# Neural-network predictions for known or invented materials (not calculations)

ML-r2SCAN+rVV10 run on titanium (10-11) [P63/mmc]/copper aluminum disulfide (110) [I-42d] stack (remark: this method failed a lab check) finished: work of separation = 2.68 J/m²
ML-r2SCAN+rVV10 run on Sr3SiO (010) [Pnma]/barium peroxide (001) [I4/mmm] stack (remark: this method failed a lab check) finished: work of separation = 0.90 J/m²